Predictions of a model fitted to DFT for materials that may not exist

Task: estimate the ML-r2SCAN meta-GGA result for a neutral Sn-site vacancy in monoclinic Be2Sn3O8 (#12) (μ_Sn at the Sn-rich limit).
Answer: formation energy 10.8 eV

Task: estimate the ML-r2SCAN meta-GGA result for a neutral Si-site vacancy in cubic Y2Si2O7 (#227) (μ_Si at the Si-rich limit).
Answer: formation energy 14.2 eV

Q: What does ML-r2SCAN meta-GGA give for a neutral O vacancy in Cs3Mn2Ir2O12 (P1) (O-rich)?
A: The formation energy is 0.9 eV.

Task: estimate the ML-HSE06+D3 result for a neutral O-site vacancy in monoclinic ScAsO3 (#11) (μ_O at the O-rich limit).
Answer: formation energy 3.8 eV